Estimates for ideal, clean interfaces

α-Ta(100) on a cubic NaCl(110) substrate by surrogate r2SCAN+rVV10 (remark: this method failed a lab check: work of separation) => work of interfacial separation 0.77 J/m2
cubic La(100) on an orthorhombic Bi2GeO5(100) substrate by surrogate r2SCAN+rVV10 (remark: this method failed a lab check: work of separation) => work of interfacial separation 3.51 J/m2
cubic Ir(100) on an orthorhombic IrSi(101) substrate by surrogate r2SCAN+rVV10 => work of interfacial separation 4.77 J/m2
CdI2-type PdTe2(0001) on a hexagonal MoSe2(0001) substrate by surrogate r2SCAN+rVV10 (remark: this method failed a lab check: work of separation) => work of interfacial separation 0.33 J/m2
Pm-3m ThRh3(110) on Cmcm Sr2Ta2O7(010) by surrogate r2SCAN+rVV10 (remark: this method failed a lab check: work of separation) => work of interfacial separation 1.53 J/m2
hexagonal close-packed Os(0001) on a cubic ZnTe(110) substrate by surrogate r2SCAN+rVV10 (remark: this method failed a lab check: work of separation) => work of interfacial separation 1.84 J/m2
interface between CoAl(110) and ZrO2-ended BaZrO3(001) (cubic perovskite type) by surrogate r2SCAN+rVV10 (remark: this method failed a lab check: a work of adhesion's change between two substrates) => work of separation (WoS) 1.25 J/m2
orthorhombic V2C(110) on an orthorhombic ScAlO3(001) substrate by surrogate r2SCAN+rVV10 (remark: this method failed a lab check: work of separation) => work of interfacial separation 2.6 J/m2